ML estimates for possibly hypothetical materials:

When amorphous Ba65Si32Ge3 oxide is calculated with ML-r²SCAN+rVV10 (remark: a learned potential made the glass), the density is 4.84 g/cm³.
We ran ML-r²SCAN with HSE06 band edges on In vacancy in BiInSn2O8 (space group Immm) (remark: further charges may be stable) and found that its transition level above valence band (+1/0) is 1.08 eV.
When amorphous aluminum silicon calcium oxide (Si/(Al+Si+Ca) = 0.26, Ca/(Al+Si+Ca) = 0.18) is calculated with ML-r²SCAN (remark: a learned potential made the glass), the static dielectric constant is 7.7.
We ran ML-r²SCAN+rVV10 on the neutral S vacancy (V_S) in Al2GeS (space group I-42d) (sulfur-rich environment) and found that its formation energy is 4.31 eV.
When Ni3Si(111) (Pm-3m) covered by BaPd(010) (Cmcm) is calculated with ML-r²SCAN+rVV10 (remark: this method failed a lab check), the work of separation is 1.74 J/m².
When Cd2SrO3 (space group Imm2) is calculated with ML-HSE06, the estimated band gap is 1.69 eV.
When the (11-22) surface plane of V9InSi2 (space group P-3c1) is calculated with ML-PBEsol, the surface energy is 2.53 J/m².
When Ca2Zr3O8 (space group C2/m) is calculated with ML-r²SCAN, the static dielectric constant is 17.2.
When Ru(0001) (P63/mmc) on a Ga2O3(0001) (R-3c) substrate is calculated with ML-r²SCAN+rVV10 with HSE06 band edges (remark: this method failed a lab check), the electron barrier is 1.30 eV.
When a Si-for-Te substitution (Si_Te) in Te2SO7 (space group Pmn21) is calculated with ML-HSE06 (remark: further charges may be stable), the transition level above valence band (0/-1) is 3.30 eV.
We ran ML-DD-RSH-CAM on As on Ge's site in GeSe2 (space group I-42d) (remark: further charges may be stable) and found that its transition level above valence band (+1/0) is 1.49 eV.
When Ge0.875Sn0.125/Si0.34375Ge0.65625 on Si0.96875Ge0.03125(001) is calculated with ML-HSE06 + spin-orbit coupling (remark: this method failed a lab check), the electron barrier from the first layer into the second is -0.01 eV.